Crystal	Space group	Functional	Isochoric specific heat at 298 K [J/(g K)]
Mg6Se5S	C2/m, no. 12	ML-r2SCAN	0.487